Neural-network predictions (not first-principles results):

Crystal	Symmetry	Method	Remark	Result
Ca3MgMo2Nb4W6	P-42m, #111	ML-r2SCAN	-	plasma frequency 3.10 eV
amorphous Sb46W31Bi23 oxide	-	ML-r2SCAN+rVV10	a learned potential made the glass	formation energy -1.73 eV/atom